Formula; Space group; Case; Functional; Remark; Transition level above valence band (+1/0) [eV]
In3GaN4; P-43m; N on In's site; ML-HSE06; further charges may be stable; 0.96
AgBePS₄; Pna2₁, No. 33; S monovacancy (V_S); ML-r2SCAN with HSE06 band edges; further charges may be stable; 0.74
Be₂SnSiAs₄; I4̄, No. 82; Se atom occupying an As lattice site (Se_As); ML-HSE06; further charges may be stable; 1.21
Sr₂PtO₄; I4₁/acd, No. 142; Ni atom occupying a Sr lattice site (Ni_Sr); ML-DD-RSH-CAM; further charges may be stable; 0.67
KNa(OH)₂; I4/mcm, No. 140; O monovacancy (V_O); ML-r2SCAN with HSE06 band edges; further charges may be stable; 2.94
Mg₂Te₃; C2/c, No. 15; Te monovacancy (V_Te); ML-DD-RSH-CAM; further charges may be stable; 0.67
Mg₄Te₃S; Pmn2₁, No. 31; N atom occupying a S lattice site (N_S); ML-DD-RSH-CAM; further charges may be stable; 0.33
Al₄C₃; R3̄m, No. 166; Fe atom occupying an Al lattice site (Fe_Al); ML-HSE06; further charges may be stable; 0.15
RhGeTe; Pbca, No. 61; Br atom occupying a Te lattice site (Br_Te); ML-r2SCAN with HSE06 band edges; further charges may be stable; 0.61
Cs₃AuO; Pnma, No. 62; Br atom occupying an O lattice site (Br_O); ML-r2SCAN with HSE06 band edges; further charges may be stable; 1.51
Rh₂O₃; Ia3̄, No. 206; interstitial O (Oᵢ); ML-r2SCAN with HSE06 band edges; further charges may be stable; 0.57
Cd4TeSeS2; I-42m; Nd on Cd's site; ML-HSE06; "further charges may be stable; 4f levels left out"; 1.60